Within ML-r2SCAN+U+rVV10 and HSE06, VMo2Se2Te4 in P21/c is found to have a static dielectric constant of 15.

Within ML-r²SCAN, the Sr2La2Te5(100) surface in P212121 is found to have a surface energy of 0.5 J/m².

Within ML-r2SCAN+D3, melt-quenched amorphous Ge17S7Te76 (remark: a learned potential made the glass) is found to have a predicted gap without tail states of 1.0 eV.

Rb2NpSnSe4 in P2/m was studied in ML-r2SCAN and r2SCAN+rVV10, where its electronic permittivity equals 7.2.